Surrogate-model predictions

monoclinic HfO2, complex of a Br_O substitution and a P atom occupying an O site by ML-HSE06 → binding energy (attraction positive) for Br_O(+1) + P_O(-1) → Br_O–P_O(0) 0.69 eV
3C-SiC, Cl interstitial adjacent to the Be_Si substitutional defect by ML-predicted HSE06 (remark: shallow levels aren't counted) → E(+1/0) − E_VBM 0.32 eV
α-Al2O3 (R-3c), substitutional Zr on the Al sublattice beside S at an O site by ML-HSE06 (remark: shallow levels aren't counted) → location of ε(+1/0) above the valence band edge 5.97 eV